Estimates, from a fitted model

Columns: ML-estimated band gap [eV]; ML-estimated atomic volume [Å³]; ML-estimated melting point T_m [K]
tetragonal Ag2CdSnTe4 (I-4) = 0.73 32.6 940
Rb2In3AgSe6 = 1.71 31.0 1056
K0.9Ag0.1IO4 = 2.58 17.23 666
BaTeW2S9 = 1.76 25.1 990
GaSb0.98Bi0.02 = 0.61 28.6 933
trigonal Gd0.3O0.7 (P3_221) = 4.65 13.22 1993
cubic GeCd2CuSe4 (F-43m) = 1.21 24.8 1106
K2ZnSn2O5.9C0.1 = 3.45 14.84 1443
In0.001OPb0.999 = 2.24 19.69 1141
triclinic Si5H9Br4Hg2NO2 (P1) = 3.35 18.46 456
Sn0.997S0.5Se0.5 = 0.96 25.4 1072
Al0.3In0.7As0.28Sb0.72 = 0.68 30.6 977
Mo0.98Fe0.02O2 = 1.08 10.96 1826
RbV2I3O13 = 2.25 15.58 768
Cu0.42Bi1.9Ta0.1Se3 = 0.70 27.1 954
MgAs2 = 1.58 23.9 1026